Crystal	Space group	Case	Theory	Barrier height for migration [eV]
Rb2TeSe4	No. 12	migration of the Te vacancy, ion charge: 1, path: the easiest	ML-HSE06 on a learned potential's paths	0.84
InNbO3	No. 14	migration of the O vacancy, ion charge: -2, path: the easiest	ML-HSE06 on a learned potential's paths	0.67
ScSbO3	Pnma	Sc migration by the vacancy mechanism, charge: 1, path: the easiest	ML-r2SCAN on a learned potential's paths	2.43
TaS2	No. 160	migration of the S vacancy, path: the easiest	ML-r2SCAN+rVV10 on a learned potential's paths	1.25
Y11MoF36	No. 1	migration of the F vacancy, ion charge: 2, path: the easiest	ML-r2SCAN on a learned potential's paths	0.54
ordered Cd0.5Mg0.5S	No. 160	Mg diffusing interstitially, ion charge: 2, path: the easiest	ML-HSE06 on a learned potential's paths	0.98
CuAl2Sn2P5	C2	Sn migration by the interstitial mechanism, charge: 3, path: the easiest	ML-HSE06 on a learned potential's paths	0.78
Mg5O3Se2	P-42m	O migration by the vacancy mechanism, charge: -2, path: the easiest	ML-r2SCAN on a learned potential's paths	1.57
Ba2ZnTeO6	No. 12	migration of the Zn vacancy, ion charge: 2, path: the easiest	ML-HSE06 on a learned potential's paths	1.94
InTaO4	No. 60	migration of the O vacancy, ion charge: -2, path: the easiest	ML-HSE06 on a learned potential's paths	1.12
Pd3Zn	No. 223	Pd diffusing interstitially, path: the easiest	ML-r2SCAN on a learned potential's paths	0.28
ordered Ga0.5In0.5As	No. 122	migration of the In vacancy, ion charge: 3, path: the easiest	ML-HSE06 on a learned potential's paths	1.68
Ni7Pt3	No. 186	migration of the Ni vacancy, path: the easiest	ML-r2SCAN on a learned potential's paths	0.89
Ba3La2Ag6Bi7Sb	I4/mmm	Ag migration by the interstitial mechanism, path: the easiest	ML-r2SCAN+rVV10 on a learned potential's paths	0.25
Zn14Si7P4S26	Imm2	Zn migration by the interstitial mechanism, charge: 1, path: the easiest	ML-HSE06 on a learned potential's paths	0.74
Lu2S3	No. 206	migration of the Lu vacancy, ion charge: 3, path: the easiest	ML-HSE06 on a learned potential's paths	1.48
RaCuScS3	Cmcm	Ra migration by the vacancy mechanism, charge: 2, path: the easiest	ML-HSE06 on a learned potential's paths	1.63
AlGeP	No. 44	migration of the Ge vacancy, path: the easiest	ML-HSE06 on a learned potential's paths	1.15
Sr3Au2	No. 148	migration of the Sr vacancy, path: the easiest	ML-r2SCAN on a learned potential's paths	0.53
K2AuBi	Cmcm	K migration by the interstitial mechanism, charge: 1, path: the easiest	ML-HSE06 on a learned potential's paths	0.03
SrCaRu4	P21	Ru migration by the interstitial mechanism, path: the easiest	ML-r2SCAN on a learned potential's paths	0.61
KInP	C2/m	In migration by the interstitial mechanism, charge: 3, path: the easiest	ML-HSE06 on a learned potential's paths	0.42
Mg2TiO4	No. 95	Mg diffusing interstitially, ion charge: 2, path: the easiest	ML-HSE06 on a learned potential's paths	0.23
LaPrNiRhO6	No. 6	migration of the Pr vacancy, ion charge: 2, path: the easiest	ML-r2SCAN+U on a learned potential's paths	3.04